Surrogate-model predictions

| compound | space group | case | method | result |
|---|---|---|---|---|
| crystalline InGaZnO4, with Ga and Zn ordered in rows | - | substitutional Br on the O site in the first coordination shell of an empty Zn lattice site | ML-HSE06 | binding energy (positive if they attract) (Br_O(+1) + v_Zn(-2) → Br_O–v_Zn(-1)) 1.94 eV |
| diamond-cubic Ge | Fd-3m | interstitial Mn atom in the first coordination shell of substitutional Sb on the Ge site | surrogate HSE06 | neutral complex dissociation energy 0.16 eV |